Rough figures, taken from calculations and perturbed at random

We ran approximate HSE06 on substitutional La on the Zr sublattice next to N in place of one O atom in HfZrO4 (space group Pc) (an ordered alloy) and found that its association energy for La_Zr(-1) + N_O(+1) → La_Zr–N_O(0) is 0.3 eV.

When the F_O-Sn_Ga complex in β-Ga2O3 (space group C2/m) is calculated with approximate HSE06, the binding energy (positive if they attract) (between neutral defects) is -0.13 eV.

We ran approximate HSE06 on the Al_Si-V_N complex in β-Si3N4 (space group P63/m) and found that its equilibrium binding energy at the valence band's top is 1.57 eV.

When the Sn_In-H_i complex in bixbyite In2O3 (space group Ia-3) is calculated with approximate HSE06, the binding energy (positive if they attract) (between neutral defects) is -0.99 eV.

We ran approximate HSE06 on a F_N substitution next to phosphorus substituting for nitrogen in wurtzite GaN and found that its binding energy (positive if they attract) (F_N(+2) + P_N(0) → F_N–P_N(+2)) is 0.04 eV.

We ran approximate HSE06 on a single Al atom replacing Hf directly beside N occupying one O site in monoclinic HfO2 and found that its binding energy of the neutral pair is 2.21 eV.

We ran approximate HSE06 on a single H interstitial next to a single Zn atom replacing Al in α-Al2O3 and found that its binding energy for Zn_Al(+1) + H_i(+1) → Zn_Al–H_i(+2) is 0.05 eV.

When the F_O-F_O complex in rutile (TiO2) is calculated with approximate HSE06 (remark: sensitive to the host's soft mode), the pair binding energy for a Fermi level at the host's own trapped hole's level is 0.19 eV.

We ran approximate HSE06 on a single Ag atom replacing Zn paired with S on the O sublattice at nearest-neighbour distance in wurtzite ZnO (space group P63mc) and found that its neutral binding energy is 0.41 eV.

We ran approximate HSE06 on a Si atom occupying an Al site paired with a V_O vacancy in rhombohedral LaAlO3 and found that its reaction energy gain for Si_Al(+1) + v_O(+1) → Si_Al–v_O(+2) is -0.1 eV.

When S on N's site next to Si on B's site in cubic BN is calculated with approximate HSE06, the charge-conserving binding energy for S_N(+1) + Si_B(-1) → S_N–Si_B(0) is 0.21 eV.

When a V_O vacancy next to a H_i interstitial in hexagonal La2O3 (space group P-3m1) is calculated with approximate HSE06 (remark: the atom fills the vacancy), the binding energy at E_F = mid-gap is 0.47 eV.

When a vacancy left by a missing Al atom immediately neighbouring O substituting for As in zinc-blende AlAs is calculated with approximate HSE06 (remark: v_Al can rearrange into a lower defect), the binding energy (Fermi level at mid-gap) is 2.58 eV.

We ran approximate HSE06 on Al occupying one Ga site and substitutional Zn on the Ga site on neighbouring sites in crystalline InGaZnO4, with Ga and Zn ordered in rows and found that its defect-pair binding energy for Al_Ga(0) + Zn_Ga(0) → Al_Ga–Zn_Ga(0) is 0.15 eV.

When oxygen replacing an arsenic atom beside nitrogen at an arsenic site in zinc-blende GaAs is calculated with approximate HSE06, the binding energy (positive if they attract) (between neutral defects) is 0.25 eV.

We ran approximate HSE06 on Sc at a site normally held by Mg and Al substituting for Mg side by side in rock-salt MgO and found that its binding energy (positive if they attract) (Al_Mg(+1) + Sc_Mg(+1) → Al_Mg–Sc_Mg(+2)) is -0.51 eV.

We ran approximate HSE06 on one Sc atom in place of a host Zr atom as a nearest neighbour of substitutional Nb on the Zr site in monoclinic ZrO2 (space group P21/c) and found that its binding energy of the -2 complex is 0 eV.

When Cd on In's site next to a vacancy of P in zinc-blende InP is calculated with approximate HSE06, the binding energy evaluated at mid-gap is 0.78 eV.

When an O atom occupying a N site beside substitutional C on the N sublattice in sinoite (Si2N2O) is calculated with approximate HSE06, the fixed-charge binding energy for C_N(0) + O_N(+1) → C_N–O_N(+1) is 0.03 eV.

We ran approximate HSE06 on Mg on Si's site next to interstitial F in alpha-quartz SiO2 (space group P3221) (remark: Mg_Si–F_i(+2) can rearrange into a lower defect; the host may rearrange around Mg_Si–F_i(+2); Mg_Si–F_i can rearrange into a lower defect; the host may rearrange around Mg_Si(+1); a lower state of Mg_Si(+1) may be missing; F_i(+1) can rearrange into a lower defect; F_i can rearrange into a lower defect) and found that its binding energy (positive if they attract) (Mg_Si(+1) + F_i(+1) → Mg_Si–F_i(+2)) is 1.38 eV.

When substitutional Al on the Si site adjacent to P occupying one Si site in zircon, ZrSiO4 is calculated with approximate HSE06, the fixed-charge binding energy (q = +1) is 0.16 eV.

We ran approximate HSE06 on Se replacing a Si atom beside S in place of one Si atom in silicon and found that its pair binding energy (S_Si(+1) + Se_Si(0) → S_Si–Se_Si(+1)) is 1.92 eV.

When a missing O atom paired with the Sr vacancy in tetragonal SrTiO3 (space group I4/mcm) is calculated with approximate HSE06 (remark: sensitive to the host's soft mode; the perfect host can distort, which the reference lacks; the host may rearrange around v_Sr(0)), the binding energy in the neutral charge state is 5.63 eV.

We ran approximate HSE06 on Ge on the Al site next to a Zr_Al substitution in wurtzite AlN and found that its complex binding energy, Ge_Al(+1) + Zr_Al(+1) → Ge_Al–Zr_Al(+2) is -0.15 eV.

We ran approximate HSE06 on substitutional C on the S site with C on the S sublattice as its nearest neighbour in 2H-WS2 (space group P63/mmc) and found that its binding energy (positive if they attract) (C_S(-1) + C_S(0) → C_S–C_S(-1)) is 0.9 eV.

We ran approximate HSE06 on O on C's site next to interstitial H in 4H-SiC and found that its neutral binding energy is 2.19 eV.